Calculated results with some random noise added

Compound, Space group, Case, Method, Transition level above valence band (0/-1) [eV]
polar orthorhombic hafnia, "Pca2_1, #29", N_O center, approximate HSE06, 1.59